Predictions of a model fitted to DFT for real and hypothetical materials.

ML-r²SCAN+rVV10 run on amorphous Ta0.39Te0.22Se0.39 (remark: a learned potential made the glass) finished: energy of formation ΔEf = -0.55 eV per atom
ML-r²SCAN+rVV10 run on amorphous Al0.7Hf0.2Nb0.1O1.7 (remark: a learned potential made the glass) finished: energy of formation ΔEf = -3.29 eV per atom